FeCo2Ni5 in Pbam by ML-PBEsol => phonon-limited resistivity at 300 K 2.49 μΩ cm
Zr8Cu8Te3O21 in Pnma by ML-r²SCAN => predicted band gap 0.46 eV
rhombohedral ScNaSe2(0001) surface in R-3m by ML-r²SCAN+rVV10 => ionization energy 2.81 eV
tetragonal Ga2GeTe in I-42d, antisite Ge on the Ga sublattice by ML-HSE06 (remark: further charges may be stable) => transition level above valence band (+1/0) 1.03 eV